{"compound": "ScTiAu2", "space_group": "P4/mmm, no. 123", "method": "ML-DFT (r2SCAN)", "imaginary part of the interband dielectric function at 1.5 eV": 13.1}
{"compound": "TmNbO4", "space_group": "P2/c", "method": "ML-DFT (r2SCAN)", "max. phonon frequency [cm⁻¹]": 847}